{"compound": "BaSr2MnGeC3", "space_group": "P21/m", "method": "ML-r2SCAN", "Debye velocity [km s⁻¹]": 2.62}
{"compound": "ordered GeTe0.75S0.25", "space_group": "C2", "system": "calculated at 300 K", "method": "ML-r²SCAN+rVV10", "κ-weighted median phonon speed [km s⁻¹]": 1.63}
{"compound": "Li2Se", "space_group": "I41md", "system": "calculated at 300 K", "method": "ML-r²SCAN+rVV10", "100 × τ_4ph⁻¹/τ_total⁻¹ for heat-carrying modes": 13.5}
{"compound": "NaMgSbSe3", "space_group": "P21/m", "method": "ML-r2SCAN", "r2SCAN band gap without spin-orbit coupling [eV]": 1.40}
{"compound": "Ag2PdHg7", "space_group": "P-4m2", "method": "ML-r2SCAN", "shear sound velocity [km s⁻¹]": 0.960}
{"compound": "MgZrSe3", "space_group": "C2/m", "method": "ML-r²SCAN+rVV10 shifted to the HSE06 gap", "reciprocal dispersive power": 6.7}
{"compound": "KAg2S2", "space_group": "I4/mmm", "method": "ML-r2SCAN", "550 nm reflectance [%]": 11.9}
{"compound": "AgHgRhF6", "space_group": "P-31c", "method": "ML-r²SCAN shifted to the HSE06 gap", "η_max of an ideal 0.5 μm thick solar cell (direct transitions only) [%]": 7.4}